# Learned estimates of DFT results for materials that may not exist (not simulated directly)

## HfGa3 in contact with Ge(110)
ML-r2SCAN with HSE06 band edges results
remark: this method failed a lab check
electron Schottky barrier: 0.52 eV

## Sr2GaSbO6 in I4/m, In on Ga's site
ML-r2SCAN with HSE06 band edges results
remark: further charges may be stable
E(0/-1) - E_VBM: 3.97 eV

## cubic Zn3TeO6 in Ia-3
ML-HSE06 results
estimated E_g: 2.94 eV

## rhombohedral GaTe in R3m, N_Te
ML-HSE06 results
remark: further charges may be stable
E(0/-1) - E_VBM: 0.06 eV

## monoclinic Cd2VO7P in P21, neutral Va_Cd, μ_Cd at the Cd-rich limit
ML-r2SCAN+U results
E_f: 6.46 eV

## triclinic C40H24F4P2O8Rh2 in P-1
ML-r2SCAN+rVV10 results
G-modulus: 5.1 GPa

## cubic SnIn3Cu2 (1 1 1) in Pn-3m
ML-RPBE results
energy of adsorption of OH (GGA-RPBE): 0.12 eV

## monoclinic K2Mg2C12N12·2H2O in P21/c
ML-r2SCAN results
G-modulus: 10.6 GPa

## B4PbO8 in C2/m
ML-r2SCAN results
remark: without LO-TO splitting
top zone-centre optical mode: 1314 cm^-1

## BiOI monolayer on an Ir(100) electrode
ML-r2SCAN+rVV10 with HSE06 band edges results
remark: this method failed a lab check
electron Schottky barrier: -0.34 eV

## NbVCP in P63mc, V migration by the interstitial mechanism, path: the easiest
ML-r2SCAN on a learned potential's paths results
activation barrier for hopping: 1.34 eV

## cubic LaS(100) covered by trigonal NiTe2(0001)
ML-r2SCAN+rVV10 results
remark: this method failed a lab check
work of interfacial separation: 1.26 J m-2